Estimates from a network trained on simulations for known or invented materials (not calculations).

At the ML-DFT (r2SCAN) level, kesterite SnMgCu2S4 shows an electron polaron mass of 0.162 m_e.
According to ML-r2SCAN+rVV10 and r2SCAN, Rb20SnHg3As10 (Fd-3m) has an electron polaron mass of 0.262 m_e.
According to ML-DFT (r2SCAN), Ag2BAuSe2O (C2/m) has an electron polaron mass of 0.44 m_e.
According to ML-r2SCAN+rVV10 and r2SCAN, CaBa2Te2F2 (P-4m2) has an electron polaron mass of 0.90 m_e.